Machine-learning estimates, not calculations

formula  symmetry  system  method  result
ZrO2  P42/nmc  +1 state of Na(i), tetragonal  ML-predicted r2SCAN  energy barrier for diffusion (excluding formation) 1.98 eV
3C-SiC  -  N atom at an interstitial site, q = +2  estimated HSE06  energy barrier for diffusion (excluding formation) 2.47 eV
garnet Y3Al5O12  -  I on interstitial sites in charge state +1  estimated r2SCAN  diffusion barrier 1.04 eV
WSe2  P63/mmc  Hf_i [+2], bulk 2H  estimated HSE06  migration barrier 1.78 eV
Ga2O3  C2/m  Al_i, q = +1, β-phase  estimated HSE06  migration enthalpy 1.02 eV
BeO  P63mc  migration of interstitial sulfur, wurtzite, charge -2  ML-r2SCAN  migration barrier 2.33 eV
ZnSe  -  W_Zn-V_Zn pair carrying total charge +2, zinc-blende  estimated r2SCAN  migration barrier 1.99 eV
GaAs  F-43m  Ga-site Mn with an adjacent Ga vacancy, q = +1, zinc-blende  surrogate r2SCAN  diffusion barrier 2.21 eV
bixbyite In2O3  -  +2 state of the interstitial Nb atom  ML-r2SCAN  migration barrier 1.87 eV
ZnTe  F-43m  C on the Te site paired with a Te vacancy in charge state -2, zinc-blende  ML-predicted r2SCAN  rate-limiting migration barrier 2.13 eV
θ-Al2O3  -  P_O–V_O pair in the +1 charge state  ML-r2SCAN  activation energy for migration 2.74 eV
Sc2O3  -  Ni_Sc–V_Sc pair [-2], bixbyite  ML-predicted r2SCAN  migration barrier 2.43 eV
BAs  F-43m  B-site Zr with an adjacent B vacancy with charge +1, zinc-blende  estimated r2SCAN  diffusion barrier 3.78 eV
YOF  R-3m  +1 state of diffusing P interstitials, rhombohedral  ML-HSE06  migration barrier 1.18 eV
GaN  P63mc  Br_N + V_N complex in the -1 charge state, wurtzite  ML-estimated r2SCAN  migration barrier 4.28 eV
GeO2  -  C on interstitial sites carrying total charge 0, α-quartz  estimated HSE06  kinetic barrier to long-range diffusion 2.28 eV